Estimates from a network trained on simulations for known or invented materials

[ML-r2SCAN] amorphous P75In25 oxide (remark: a learned potential made the glass): static dielectric constant = 6.43
[ML-r2SCAN+rVV10] amorphous In23Ga10.5Sn5.4O61.1 (remark: a learned potential made the glass): Young's modulus = 113 GPa
[ML-r2SCAN] amorphous Al65B22Nb13 (remark: a learned potential made the glass): formation energy = -0.03 eV/atom
[ML-HSE06 + spin-orbit coupling] In0.25Ga0.75As0.1875P0.8125/Ge (substrate: GaAs(001)) (remark: this method failed a lab check): electron barrier from the first layer into the second = -0.23 eV
[ML-r2SCAN] orthorhombic Cu2Ta2O7 (#43), (100)-oriented surface: adsorption energy of Cl by r2SCAN = -0.03 eV
[ML-r2SCAN with HSE06 band edges] ZnIn2SnN4 (I-4), interstitial Li, in the growth that favours it most (remark: further charges may be stable): formation energy with Fermi level in mid gap = -0.06 eV
[ML-r2SCAN+rVV10] Ta (111)/ML arsenene junction: unrelaxed work of separation = 5.83 J/m²
[ML-r2SCAN] cubic germanium monotelluride (GeTe) (#225), (100)-oriented surface: ionization potential = 4.40 eV